Estimates for ideal, clean interfaces

| Crystal | Theory | Remark | Work of separation W$_{sep}$ [J m⁻²] |
|---|---|---|---|
| tetragonal Nb$_{4}$O$_{5}$ (201)/cubic CoGa (111) junction | ML-estimated r2SCAN+rVV10 | - | 3 |
| fcc Ag (111)/tetragonal BaNb$_{7}$O$_{9}$ (001) junction | ML-estimated r2SCAN+rVV10 | - | 1.1 |
| interface between Zn (0001) and Y$_{2}$Si$_{2}$O$_{7}$ (110) | ML-estimated r2SCAN+rVV10 | this method failed a lab check: a work of adhesion's change between two substrates | 0.7 |
| cubic YPd$_{3}$ (111)/hexagonal BaAg$_{5}$ (0001) junction | ML-estimated r2SCAN+rVV10 | - | 2.5 |
| orthorhombic AuSn$_{4}$ (010)/tetragonal Ni$_{2}$B (101) junction | ML-estimated r2SCAN+rVV10 | - | 2.6 |
| phase III KNO$_{3}$ (11-20)/hexagonal MoS$_{2}$ (0001) junction | ML-estimated r2SCAN+rVV10 | - | 0.3 |
| orthorhombic Y$_{3}$Ge$_{5}$ (011)/tetragonal ZnGeAs$_{2}$ (100) junction | ML-estimated r2SCAN+rVV10 | this method failed a lab check: work of separation | 1.6 |
| rhombohedral Ti$_{8}$C$_{5}$ (0001)/hexagonal AlN (0001)B junction | ML-estimated r2SCAN+rVV10 | this method failed a lab check: work of separation | 6 |